ML estimates for materials that may not exist:

orthorhombic Ba2ZnAs2(010) covered by tetragonal Cs2HgO2(001)
functional: ML-r2SCAN+rVV10 with HSE06 band edges
band offset VBM(Cs2HgO2) − VBM(Ba2ZnAs2): -2.62 eV

R3c BaB2O4(11-20) on P63mc ZnO(0001)B, fit 2
functional: ML-r2SCAN+rVV10 with HSE06 band edges
band offset VBM(BaB2O4) − VBM(ZnO): -1.10 eV

hexagonal BN(0001) covered by tetragonal PbTiO3(210)
functional: ML-r2SCAN+rVV10 with HSE06 band edges
band offset VBM(PbTiO3) − VBM(BN): 0.83 eV

cubic Y2Ti2O7(100) covered by trigonal CaZn2P2(0001)
functional: ML-r2SCAN+rVV10 with HSE06 band edges
band offset VBM(CaZn2P2) − VBM(Y2Ti2O7): 3.18 eV

tetragonal SnO2(101) covered by cubic BP(110)
functional: ML-r2SCAN+rVV10 with HSE06 band edges
band offset VBM(BP) − VBM(SnO2): 2.51 eV

cubic C(100) covered by trigonal SnS2(0001)
functional: ML-r2SCAN+rVV10 with HSE06 band edges
band offset VBM(SnS2) − VBM(C): -0.19 eV

orthorhombic Zn2SnO4(010) [spinel (110)] covered by trigonal MgI2(0001), coincidence cell 2
functional: ML-r2SCAN+rVV10 with HSE06 band edges
band offset VBM(MgI2) − VBM(Zn2SnO4): -0.36 eV

R-3m CaCN2(01-12) on R-3m Sr3V2O8(0001)
functional: ML-r2SCAN+rVV10 with HSE06 band edges
band offset VBM(CaCN2) − VBM(Sr3V2O8): 1.86 eV

orthorhombic SiS2(010) covered by cubic RbMnF3(100)
functional: ML-r2SCAN+rVV10 with HSE06 band edges
band offset VBM(RbMnF3) − VBM(SiS2): 1.19 eV

P3121 Se(10-10) on Pc Ag2ZnSiS4(010)
functional: ML-r2SCAN+rVV10 with HSE06 band edges
band offset VBM(Se) − VBM(Ag2ZnSiS4): 0.80 eV

cubic La2O3(110) covered by orthorhombic Pb3O4(100)
functional: ML-r2SCAN+rVV10 with HSE06 band edges
band offset VBM(Pb3O4) − VBM(La2O3): 0.22 eV

half-Heusler DyNiSb(110) covered by rhombohedral NaLuS2(10-14)
functional: ML-r2SCAN+rVV10 with HSE06 band edges
remark: 4f levels left out
band offset VBM(NaLuS2) − VBM(DyNiSb): -2.38 eV

NaCl-type NaH(100) covered by monoclinic LuNbO4(110)
functional: ML-r2SCAN+rVV10 with HSE06 band edges
band offset VBM(LuNbO4) − VBM(NaH): -1.33 eV

rhombohedral YOF(0001) covered by rhombohedral CdCN2(11-20)
functional: ML-r2SCAN+rVV10 with HSE06 band edges
band offset VBM(CdCN2) − VBM(YOF): 1.99 eV

F-43m YNiSb(110) on P-3m1 Ge2Sb2Te5(0001)
functional: ML-r2SCAN+rVV10 with HSE06 band edges
band offset VBM(YNiSb) − VBM(Ge2Sb2Te5): 0.20 eV

R-3m B6As(10-11) on Fm-3m CdF2(110)
functional: ML-r2SCAN+rVV10 with HSE06 band edges
band offset VBM(B6As) − VBM(CdF2): 3.54 eV

Fm-3m KCl(100) on P-31m InSiTe3(0001)
functional: ML-r2SCAN+rVV10 with HSE06 band edges
band offset VBM(KCl) − VBM(InSiTe3): -1.90 eV

rhombohedral RbHoSe2(0001) covered by SnSe(010) (Cmcm), coincidence cell 2
functional: ML-r2SCAN+rVV10 with HSE06 band edges
remark: 4f levels left out
band offset VBM(SnSe) − VBM(RbHoSe2): -0.49 eV

I41/a SrZnF4(112) on R-3c Al2O3(0001), fit 2
functional: ML-r2SCAN+rVV10 with HSE06 band edges
band offset VBM(SrZnF4) − VBM(Al2O3): -1.99 eV

Pnma YAlO3(100) on I-42d AgInS2(101), fit 2
functional: ML-r2SCAN+rVV10 with HSE06 band edges
band offset VBM(YAlO3) − VBM(AgInS2): -2.45 eV

tetragonal AgAlSe2(101) covered by orthorhombic SrZrO3(010)
functional: ML-r2SCAN+rVV10 with HSE06 band edges
band offset VBM(SrZrO3) − VBM(AgAlSe2): -2.19 eV

tetragonal BiOCl(001) covered by tetragonal PrOI(001)
functional: ML-r2SCAN+rVV10 with HSE06 band edges
remark: 4f levels left out
band offset VBM(PrOI) − VBM(BiOCl): 1.48 eV

hexagonal BaAgSb(10-10) covered by monoclinic Al2O3(100)
functional: ML-r2SCAN+rVV10 with HSE06 band edges
band offset VBM(Al2O3) − VBM(BaAgSb): -4.74 eV

rhombohedral AgInO2(01-12) covered by orthorhombic Sr3GeO(100)
functional: ML-r2SCAN+rVV10 with HSE06 band edges
band offset VBM(Sr3GeO) − VBM(AgInO2): 2.00 eV